Machine-learning estimates, not calculations

compound, functional, remark, work of interfacial separation [J m⁻²]
film of In(001) on AgTcO₄(001), ML-r2SCAN+rVV10, this method failed a lab check: work of separation, 0.7
I4/mmm SnF4(001) on R-3m NaYS2(10-14), ML-r2SCAN+rVV10, -, 0.57
film of Nb₂₁S₈(100) on InBi(001), ML-r2SCAN+rVV10, -, 1.56
film of Ti₆Ge₅(110) on Mg₄Nb₂O₉(0001), ML-r2SCAN+rVV10, this method failed a lab check: work of separation, 0.86